# Estimates from a network trained on simulations for known or invented materials

ML-DFT (r2SCAN) run on Sc2IrSi3 in No. 69 finished: N(EF) with SOC = 0.314 per eV per atom